Estimates for ideal, clean interfaces

hexagonal TlInS2(0001) covered by orthorhombic Ca2SnO4(101)
functional: estimated r2SCAN+rVV10
work of separation: 0.4 J/m²